Surrogate-model predictions

Q: What does ML-predicted r²SCAN+rVV10 give for hexagonal Pt2Ge (10-10) covered by tetragonal Pd4S (100)?
A: The work of separation is 3.28 J/m².

Q: What does ML-predicted r²SCAN+rVV10 give for I4/mmm Gd2BiO2(001) on R-3m Ba2NF(10-14) (remark: this method failed a lab check: work of separation)?
A: The work of separation is 1.8 J/m².

Task: estimate the ML-predicted r²SCAN+rVV10 result for orthorhombic BaPd (010) covered by face-centered cubic Pd (111).
Answer: work of separation 2.2 J/m²

Q: What does ML-predicted r²SCAN+rVV10 give for full-Heusler Co2FeAl (111) covered by tetragonal FePd (001)?
A: The work of separation is 5.37 J/m².

Task: estimate the ML-predicted r²SCAN+rVV10 result for tetragonal CuAlSe2 (110) covered by MgCu2-type ZrW2 (110) (remark: this method failed a lab check: work of separation).
Answer: work of separation 2.93 J/m²

Task: estimate the ML-predicted r²SCAN+rVV10 result for orthorhombic CaZrO3 (100) covered by tetragonal SnO2 (100).
Answer: work of separation 2.12 J/m²

Task: estimate the ML-predicted r²SCAN+rVV10 result for Im-3m W(110) on P-31m SrSb2O6(11-20) (remark: this method failed a lab check: work of separation).
Answer: work of separation 3.39 J/m²

Task: estimate the ML-predicted r²SCAN+rVV10 result for hexagonal ZnS (10-10) [4H polytype] covered by 3C-Ag (110) (remark: this method failed a lab check: work of separation).
Answer: work of separation 0.94 J/m²